Machine-learning estimates, not calculations

We ran estimated r2SCAN+rVV10 on YSi(111)/Hf3Si2(100) and found that its work of separation is 2.45 J/m².

When LaSn3(100)/LaPb3(100) is calculated with estimated r2SCAN+rVV10, the work of separation is 1.79 J/m².

When K2O(110)/CaF2(110) is calculated with estimated r2SCAN+rVV10, the work of separation is 0.89 J/m².

When P-3m1 Co2AlSi2(11-20) on P63/mmc Hf(0001) is calculated with estimated r2SCAN+rVV10, the work of separation is 4.19 J/m².

When InBi(001)/Ti2AlC(0001) is calculated with estimated r2SCAN+rVV10, the work of separation is 2.61 J/m².

We ran estimated r2SCAN+rVV10 on K(110)/Ti2AlN(0001) and found that its work of separation is 1.04 J/m².

We ran estimated r2SCAN+rVV10 on Pm-3m LaMg(100) on Fm-3m LaSb(100) and found that its work of separation is 1.25 J/m².

We ran estimated r2SCAN+rVV10 on anti-CdI2-structured Nb2C(01−11) with a TiN(001) overlayer (remark: this method has passed no lab check, and failed one on pairs that react) and found that its work of separation is 2.9 J/m².

We ran estimated r2SCAN+rVV10 on CaS(100)/MgSe2(100) and found that its work of separation is 0.38 J/m².

When F-43m CdTe(110) on Fddd BaAu2P4(001) is calculated with estimated r2SCAN+rVV10, the work of separation is 0.59 J/m².

When P4/mmm BaNb7O9(001) on Fddd TiGe2(010) is calculated with estimated r2SCAN+rVV10, the work of separation is 1.05 J/m².

We ran estimated r2SCAN+rVV10 on AlAs(100)/ZnAl2Se4(100) and found that its work of separation is 1.16 J/m².

We ran estimated r2SCAN+rVV10 on SnSe(100) [Pnma]/In4Sn3O12(001) and found that its work of separation is 0.94 J/m².

When TaTe2(20-1)/NbGa3(001) is calculated with estimated r2SCAN+rVV10, the work of separation is 0.99 J/m².

We ran estimated r2SCAN+rVV10 on Fm-3m Cs2ZrCl6(100) on R-3m AgScO2(01-12) and found that its work of separation is 0.23 J/m².

When TaAs(001)/ErAuSn(110) is calculated with estimated r2SCAN+rVV10 (remark: this method failed a lab check: work of separation), the work of separation is 3.1 J/m².

We ran estimated r2SCAN+rVV10 on Yb(111)/Zr2Se(110) and found that its work of separation is 1.76 J/m².

We ran estimated r2SCAN+rVV10 on AlB2(10-12)/AlSb(110) (remark: this method failed a lab check: work of separation) and found that its work of separation is 1.41 J/m².

We ran estimated r2SCAN+rVV10 on Ta(100)/BaCu2O2(101) (remark: this method failed a lab check: work of separation) and found that its work of separation is 1.77 J/m².

When TiSe2(0001)/ScNi2(111) is calculated with estimated r2SCAN+rVV10, the work of separation is 2.17 J/m².

We ran estimated r2SCAN+rVV10 on Cr(110) on PtSi(210) (MnP structure) (remark: this method has passed no lab check, and failed one on pairs that react) and found that its work of separation is 3.27 J/m².

We ran estimated r2SCAN+rVV10 on Ta2Ni(110)/LuPd(111) and found that its work of separation is 4.24 J/m².

When YGa2(10-11)/MnAs(10-10) is calculated with estimated r2SCAN+rVV10, the work of separation is 1.62 J/m².

We ran estimated r2SCAN+rVV10 on SnO2(110)/NaBr(100) and found that its work of separation is 0.62 J/m².

We ran estimated r2SCAN+rVV10 on Pt2Ge(10-10)/RhSi(110) and found that its work of separation is 3.07 J/m².

We ran estimated r2SCAN+rVV10 on P4/mmm MnGa(001) on P-1 CaGe2O5(010) (remark: this method failed a lab check: work of separation) and found that its work of separation is 1.82 J/m².

We ran estimated r2SCAN+rVV10 on Pnma Ru2Si(100) on P6422 TaSi2(0001) and found that its work of separation is 5.34 J/m².

We ran estimated r2SCAN+rVV10 on SrMg(100)/ZrRu(111) and found that its work of separation is 3.39 J/m².

We ran estimated r2SCAN+rVV10 on NbIr(110)/SrNbO3(010) and found that its work of separation is 3.72 J/m².

When BaMoO3(100)/ZnAl2O4(100) is calculated with estimated r2SCAN+rVV10 (remark: this method failed a lab check: work of separation), the work of separation is 2.48 J/m².

We ran estimated r2SCAN+rVV10 on GaSb(110)/CuGaTe2(103) and found that its work of separation is 0.7 J/m².

We ran estimated r2SCAN+rVV10 on TaSi2(0001)/MgO2H2(0001) (remark: this method failed a lab check: work of separation) and found that its work of separation is 0.46 J/m².